# ML estimates for possibly hypothetical materials (not simulated directly)

| Formula | Symmetry | Method | ΔHf [eV atom⁻¹] |
|---|---|---|---|
| BaCaSb4O12 | P-1 | ML-HSEsol | -1.93 |
| monoclinic Ca3In6TePt2Se13 | No. 8 | ML-r2SCAN+rVV10 | -0.98 |
| monoclinic Sm2FeScO6 | No. 12 | ML-r2SCAN+U | -3.36 |
| monoclinic Cr11O15Cl3 | No. 12 | ML-r²SCAN | -2.23 |
| orthorhombic Cs14Cu2Bi2Se2O9 | No. 33 | ML-r2SCAN+rVV10 | -1.35 |
| Zr3N2 | P-31m | ML-r²SCAN | -1.60 |
| orthorhombic Li2FeNbO4 | No. 31 | ML-HSE | -2.20 |
| CaCu31 | Pbca | ML-r²SCAN | 0.02 |
| orthorhombic GaHfF7 | No. 53 | ML-PBE0 | -3.42 |
| monoclinic Rb3YAc2O6 | No. 12 | ML-r²SCAN | -2.81 |
| orthorhombic Ca3Rh2Sn3 | No. 44 | ML-r²SCAN | -0.70 |
| tetragonal KBaHgSb | No. 129 | ML-LAK | -0.76 |
| tetragonal AuGaTe2 | No. 135 | ML-r2SCAN+rVV10 | -0.19 |
| triclinic C14H11ClF3As | No. 2 | ML-r2SCAN+rVV10 | -0.26 |
| hexagonal Ga2SiGeRh | No. 183 | ML-r²SCAN | -0.19 |
| rhombohedral FrCeON | No. 160 | ML-r²SCAN | -1.83 |
| MgCo2Sn4BRh | I4/mcm | ML-r²SCAN | -0.10 |
| triclinic TlGa9(OH)10F20 | No. 2 | ML-r²SCAN | -2.18 |
| orthorhombic Cs3Zr3TeP11 | No. 40 | ML-HSEsol | -0.77 |
| orthorhombic Am4Zr3SnO14 | No. 60 | ML-r²SCAN | -3.29 |
| orthorhombic AlFeSi7Pd7 | No. 38 | ML-r²SCAN | -0.44 |
| rhombohedral YBiO3 | No. 161 | ML-r²SCAN | -2.53 |
| trigonal Ti9Tl2C6Cl4 | No. 162 | ML-r²SCAN | -1.12 |
| orthorhombic BaLa3Cu4Ni2Pd3 | No. 44 | ML-r²SCAN | -0.37 |